At the ML-r²SCAN level, Bi-doped Ni at 400 K shows a grain boundary segregation free energy of -1.2 eV.
According to ML-r²SCAN, P in Ni at 850 K has a grain boundary segregation free energy of -1.0 eV.
According to ML-r²SCAN, Fe-doped Au at 600 K has a grain boundary segregation free energy of -0.1 eV.
According to ML-r²SCAN, O-doped Cu at 500 K has a grain boundary segregation free energy of -0.9 eV.
At the ML-r²SCAN level, In in Al at 800 K shows a grain boundary segregation free energy of -0.5 eV.
At the ML-r²SCAN level, I-doped Al at 550 K shows a grain boundary segregation free energy of -1.8 eV.
At the ML-r²SCAN level, Zn in Ni at 900 K shows a grain boundary segregation free energy of -0.2 eV.
At the ML-r²SCAN level, Sn-doped Rh at 900 K shows a grain boundary segregation free energy of -0.5 eV.
At the ML-r²SCAN level, C-doped Ni at 900 K shows a grain boundary segregation free energy of -0.8 eV.
At the ML-r²SCAN level, Ru in Al at 550 K shows a grain boundary segregation free energy of -0.5 eV.
According to ML-r²SCAN, Sc-doped Cu at 450 K has a grain boundary segregation free energy of -0.9 eV.
According to ML-r²SCAN, Sn in Mo at 600 K has a grain boundary segregation free energy of -0.9 eV.
At the ML-r²SCAN level, P-doped Pd at 600 K shows a grain boundary segregation free energy of -1.3 eV.
At the ML-r²SCAN level, I-doped Ru at 700 K shows a grain boundary segregation free energy of -1.4 eV.
According to ML-r²SCAN, Pd-doped Co at 600 K has a grain boundary segregation free energy of -0.3 eV.
At the ML-r²SCAN level, C in W at 600 K shows a grain boundary segregation free energy of -2.8 eV.
According to ML-r²SCAN, Pd in Ti at 400 K has a grain boundary segregation free energy of -0.3 eV.
According to ML-r²SCAN, Zn in Ni at 750 K has a grain boundary segregation free energy of -0.2 eV.
At the ML-r²SCAN level, F in Pd at 600 K shows a grain boundary segregation free energy of -0.7 eV.
At the ML-r²SCAN level, Si solute in hcp Co at 500 K shows a grain boundary segregation free energy of -0.3 eV.
According to ML-r²SCAN, I in Rh at 700 K has a grain boundary segregation free energy of -1.3 eV.
According to ML-r²SCAN, Ca-doped Ru at 750 K has a grain boundary segregation free energy of -1.1 eV.
At the ML-r²SCAN level, P in Al at 400 K shows a grain boundary segregation free energy of -0.6 eV.
At the ML-r²SCAN level, H-doped Al at 400 K shows a grain boundary segregation free energy of -0.2 eV.
According to ML-r²SCAN, Rh-doped Cu at 450 K has a grain boundary segregation free energy of -0.1 eV.
At the ML-r²SCAN level, F-doped Ag at 750 K shows a grain boundary segregation free energy of -0.6 eV.
According to ML-r²SCAN, Mg in W at 850 K has a grain boundary segregation free energy of -0.7 eV.
At the ML-r²SCAN level, Sc in Cu at 550 K shows a grain boundary segregation free energy of -0.8 eV.
According to ML-r²SCAN, Br in Ti at 550 K has a grain boundary segregation free energy of -0.5 eV.
According to ML-r²SCAN, Ru-doped Al at 450 K has a grain boundary segregation free energy of -0.5 eV.
According to ML-r²SCAN, La-doped W at 600 K has a grain boundary segregation free energy of -2.7 eV.